Estimated by a model fitted to DFT

P-31m Ta2N(11-2-1) on P4/mmm TaRu(110) / ML-r2SCAN+rVV10 / work of separation: 4.62 J m-2
hexagonal La (0001) on rhombohedral Y₂C (0001) / ML-r2SCAN+rVV10 / work of separation: 1.85 J m-2
tetragonal MoO₂ (101) on cubic CoAl (100) / ML-r2SCAN+rVV10 / work of separation: 3.81 J m-2
hexagonal Ti (101̄1) on tetragonal Sr₃Ti₂O₇ (001) / ML-r2SCAN+rVV10 (remark: this method failed a lab check: work of separation) / work of separation: 2.07 J m-2
cubic SrF₂ (110) on rhombohedral Ba₃Nb₂O₈ (011̄2) / ML-r2SCAN+rVV10 / work of separation: 0.93 J m-2
orthorhombic Pt₃Ge₂ (100) on cubic HoTl (110) / ML-r2SCAN+rVV10 / work of separation: 3.32 J m-2
R-3m Y2C(0001) on R-3m Ti8C5(01-12) / ML-r2SCAN+rVV10 / work of separation: 2.36 J m-2
Fm-3m VH2(110) on P-3m1 Sb2Te(0001) / ML-r2SCAN+rVV10 / work of separation: 0.86 J m-2
Ama2 Sr2SnS4(010) on Amm2 BaTiO3(010) / ML-r2SCAN+rVV10 / work of separation: 1.07 J m-2
rhombohedral NaBiO₃ (0001) on tetragonal NiF₂ (101) / ML-r2SCAN+rVV10 / work of separation: 0.5 J m-2
B2 VTc (110) on monoclinic BaBiO₃ (101̄) / ML-r2SCAN+rVV10 (remark: this method failed a lab check: work of separation) / work of separation: 3.72 J m-2
I4/mmm TiAl3(101) on C2/m GaTe(20-1) / ML-r2SCAN+rVV10 (remark: this method failed a lab check: work of separation) / work of separation: 0.76 J m-2
Pm-3m NiAl(110) on P-6m2 NbN(10-11) / ML-r2SCAN+rVV10 / work of separation: 3.32 J m-2
body-centered tetragonal In (110) on cubic Co₂MnSi (111) / ML-r2SCAN+rVV10 / work of separation: 2.87 J m-2
RuAl (110) bonded to PdCoO₂ (011̄1) (delafossite structure) / ML-r2SCAN+rVV10 (remark: this method has passed no lab check, and failed one on pairs that react) / work of separation: 2.95 J m-2
cubic YPt₃ (100) on rock-salt InTe (100) / ML-r2SCAN+rVV10 / work of separation: 2.09 J m-2
P-62m Pd2Si(11-21) on P42/mnm MoO2(101) / ML-r2SCAN+rVV10 / work of separation: 2.15 J m-2
spinel ZnRh₂O₄ (110) on chalcopyrite CuAlTe₂ (110) / ML-r2SCAN+rVV10 / work of separation: 2.11 J m-2
TiSi₂ (021) (Cmcm) on tetragonal Ga₂AsP (112) [zincblende (110)] / ML-r2SCAN+rVV10 (remark: this method failed a lab check: work of separation) / work of separation: 1.42 J m-2
Fe(110) on Mo2C(101) (ζ-Fe2N structure) / ML-r2SCAN+rVV10 (remark: this method has passed no lab check, and failed one on pairs that react) / work of separation: 4.35 J m-2
orthorhombic NiGe (101) on rhombohedral KHoS₂ (101̄4) / ML-r2SCAN+rVV10 (remark: this method failed a lab check: work of separation) / work of separation: 1.1 J m-2
orthorhombic perovskite NaMgF₃ (001) on mullite-type Bi₂Al₄O₉ (010) / ML-r2SCAN+rVV10 / work of separation: 0.42 J m-2
orthorhombic YGe₃ (001) on tetragonal AgAlSe₂ (103) / ML-r2SCAN+rVV10 (remark: this method failed a lab check: work of separation) / work of separation: 1.05 J m-2
hexagonal WB₂ (0001) on cubic GaSb (111)A / ML-r2SCAN+rVV10 (remark: this method failed a lab check: work of separation) / work of separation: 2.79 J m-2